Machine-learning estimates, not calculations

1. ThN(100) [Fm-3m] on AgIn5Se8(001) [P-42m]: estimated r2SCAN+rVV10 (remark: this method failed a lab check: work of separation) interface separation energy 1.52 J m⁻²
2. P21/c MoO2(10-1) on P6/mmm LaZn5(0001): estimated r2SCAN+rVV10 interface separation energy 2 J m⁻²
3. Au(001) on ZrO2(110) (polar orthorhombic hafnia type): estimated r2SCAN+rVV10 (remark: this method failed a lab check: a work of adhesion's change between two substrates) work of interfacial separation per unit area 1.04 J m⁻²
4. Pm-3n Mo3Si(100) on Pnma Ca2SiO4(100): estimated r2SCAN+rVV10 (remark: this method failed a lab check: work of separation) interface separation energy 1.47 J m⁻²
5. Ta2B(001) [I4/mcm] on Au(100) [Fm-3m]: estimated r2SCAN+rVV10 interface separation energy 4.44 J m⁻²
6. Ga(010) on orthorhombic perovskite-structured LaScO3(001): estimated r2SCAN+rVV10 (remark: this method failed a lab check: a work of adhesion's change between two substrates) work of interfacial separation per unit area 1.11 J m⁻²
7. MgPd(111) [Pm-3m] on Ge(111) [Fd-3m]: estimated r2SCAN+rVV10 (remark: this method failed a lab check: work of separation) interface separation energy 2.25 J m⁻²
8. GaAs(100) [F-43m] on Cu2ZnSnS4(100) [I-4]: estimated r2SCAN+rVV10 interface separation energy 2.79 J m⁻²